Learned estimates of DFT results for possibly hypothetical materials.

ML-DFT-r2SCAN gives Sr$_4$CaO$_5$ (strontium calcium oxide) [P3m1] an isotope-pure κ$_{ph}$ at T = 300 K, averaged over directions (BTE, r2SCAN) of 5.9 W/mK.
ML-DFT-r2SCAN gives ScIrO$_3$ (scandium iridium oxide) [Pnma] an isotope-pure κ$_{ph}$ at T = 300 K, averaged over directions (BTE, r2SCAN) of 6.1 W/mK.
ML-DFT-r2SCAN predicts that Al$_2$SeO$_6$ [Pnnm] (for T = 300 K) has a lattice thermal conductivity κ$_l$ in the absence of isotopic disorder of 28.1 W/mK.
ML-DFT-r2SCAN gives ScP$_8$ (scandium phosphide) [P$\bar{1}$] an isotope-pure κ$_{ph}$ at T = 300 K, averaged over directions (BTE, r2SCAN) of 7.1 W/mK.
ML-DFT-r2SCAN gives Ba$_3$Cu$_2$O$_5$ (barium copper oxide) [Immm] (for T = 300 K) a lattice thermal conductivity κ$_l$ in the absence of isotopic disorder of 4.8 W/mK.
ML-DFT-r2SCAN predicts that AuCuZnSiTe$_4$ [I$\bar{4}$] (temperature: 300) has an isotope-pure κ$_{ph}$ at T = 300 K, averaged over directions (BTE, r2SCAN) of 1.16 W/mK.
ML-DFT-r2SCAN gives Ca$_4$Sn$_2$Sb$_2$O$_{13}$ [C222$_1$] (temperature: 300) an isotope-pure κ$_{ph}$ at T = 300 K, averaged over directions (BTE, r2SCAN) of 3.08 W/mK.
ML-r2SCAN+rVV10 gives C$_{10}$H$_8$Cl$_2$O$_4$ [P$\bar{1}$] (for T = 300 K) a lattice thermal conductivity κ$_l$ in the absence of isotopic disorder of 1.81 W/mK.
ML-r2SCAN+rVV10 gives In$_2$AlAsP$_2$ [Cc] (for T = 300 K) a lattice thermal conductivity κ$_l$ in the absence of isotopic disorder of 22.5 W/mK.
ML-DFT-r2SCAN gives MgN2 [Pa-3] (at 300 K) a lattice thermal conductivity κ$_l$ in the absence of isotopic disorder of 32.1 W/mK.
ML-DFT-r2SCAN predicts that SnGe5Si4 [P1] has an isotope-pure κ$_{ph}$ at T = 300 K, averaged over directions (BTE, r2SCAN) of 33 W/mK.
ML-DFT-r2SCAN predicts that RaSc$_2$PdO$_5$ (radium scandium palladium oxide) [P4/mbm] has an isotope-pure κ$_{ph}$ at T = 300 K, averaged over directions (BTE, r2SCAN) of 3.9 W/mK.
ML-DFT-r2SCAN predicts that the Hf-Co-Ir-Bi compound Hf$_2$CoIrBi$_2$ [Pm] (for T = 300 K) has a lattice thermal conductivity κ$_l$ in the absence of isotopic disorder of 10.2 W/mK.
ML-r2SCAN+U predicts that Mn2Ga3BiS2O6 [P3m1] (at 300 K) has a lattice thermal conductivity κ$_l$ in the absence of isotopic disorder of 5.4 W/mK.
ML-r2SCAN+rVV10 gives P4Se3S3 [P-1] an isotope-pure κ$_{ph}$ at T = 300 K, averaged over directions (BTE, r2SCAN) of 1.54 W/mK.
ML-DFT-r2SCAN gives MnCuRhSe$_3$ (manganese copper rhodium selenide) [R$\bar{3}$m] an isotope-pure κ$_{ph}$ at T = 300 K, averaged over directions (BTE, r2SCAN) of 2.41 W/mK.